Surrogate-model predictions

[ML-predicted HSE06] HfO2 in Pca21, N-on-O substitution with one P atom in place of a host O atom as its nearest neighbour: binding energy (positive if they attract) (N_O(-1) + P_O(-1) → N_O–P_O(-2)) = -0.14 eV